Machine-learning estimates, not calculations

* film of Ta2Ni(110) on BeO(11-20): estimated r2SCAN+rVV10 (remark: this method failed a lab check: work of separation) work of separation 1.62 J/m²
* film of ScPt(110) on YPtSb(110): estimated r2SCAN+rVV10 (remark: this method failed a lab check: work of separation) work of separation 2.3 J/m²
* film of MnPd(110) on NbSi2(0001): estimated r2SCAN+rVV10 work of separation 3.44 J/m²
* film of ZrCoBi(110) on SnTe(100): estimated r2SCAN+rVV10 work of separation 1.38 J/m²
* P4/mmm SrNb4O6(001) on P63/mmc Hf2S(0001): estimated r2SCAN+rVV10 work of separation 2.49 J/m²
* film of HfIr3(100) on HfC(100): estimated r2SCAN+rVV10 work of separation 3.9 J/m²
* film of MoSi2(001) on β-W(100): estimated r2SCAN+rVV10 work of separation 5.05 J/m²
* C2/m Ga4GeO8(20-1) on R-3m Bi2Te3(0001): estimated r2SCAN+rVV10 work of separation 0.3 J/m²
* film of MoN(10-10) on Mg2NF(001): estimated r2SCAN+rVV10 (remark: this method failed a lab check: work of separation) work of separation 1.86 J/m²
* film of TiO2(110) [P42/mnm] on RuAs2(101): estimated r2SCAN+rVV10 work of separation 0.98 J/m²
* film of HfO2(011) [Pbca] on cubic BN(110): estimated r2SCAN+rVV10 work of separation 1.29 J/m²
* film of TiS3(001) on PbTe(100): estimated r2SCAN+rVV10 work of separation 0.33 J/m²
* film of CaCO3(10-14) on ZnO(10-10): estimated r2SCAN+rVV10 work of separation 1.31 J/m²
* film of GaSb(100) on PbSe(100): estimated r2SCAN+rVV10 work of separation 0.71 J/m²
* P6/mmm YGa2(10-11) on P63/mmc AuSn(10-10): estimated r2SCAN+rVV10 work of separation 1.71 J/m²
* film of Cr2AlC(0001) on Mo3Te4(11-20): estimated r2SCAN+rVV10 work of separation 2.29 J/m²